CsTlTe in No. 62; ML-r²SCAN; elastic modulus (E) 14.8 GPa
CoAl(110) on TaN(10−10) (tungsten carbide structure); ML-r2SCAN+rVV10 (remark: this method failed a lab check); work of adhesion (lesser of the work of separation and twice the metal surface energy) 2.45 J m-2
IrLa12Ag3 in No. 123; ML-r²SCAN; magnetic polarization J 0.027 T
C17H19ClN2Se in No. 7; ML-r2SCAN + spin-orbit coupling; r2SCAN-calculated gap including spin-orbit effects 2.99 eV
LiGdSeS in No. 186; ML-r2SCAN+rVV10 shifted to the HSE06 gap; refractive index extrapolated to infinite wavelength 2.33
Zr13Fe3Rh6 in P4/mmm; ML-r²SCAN; ρ × λ (worst axis) 42.0 ×10⁻¹⁶ Ω m²
Ca4GeAs in No. 15; ML-r²SCAN; cohesive energy 3.34 eV per atom
La3Co2P2Os2N7 in No. 156; ML-r²SCAN; interband ε2 at 5 eV 7.36
Ti10Pd2Pt15Au7 in Pma2; ML-r²SCAN; ρ × λ (worst axis) 63 ×10⁻¹⁶ Ω m²
Sr16Se3SO28 in No. 14; ML-r²SCAN; Eb (hole polaron) 370 meV
CdGa2TeSe3 in No. 148; ML-r²SCAN; m*h,∥c 1.24 m_e
CaB5O7F3 in Cmc21; ML-r²SCAN; maximum e33 over all directions 0.43 C/m2